# ML estimates (not calculations)

compound  space group  method  shear modulus G [GPa]
YNbF6  P3  ML-r²SCAN  14.9
SmRuAsO  P4/nmm  ML-r²SCAN  53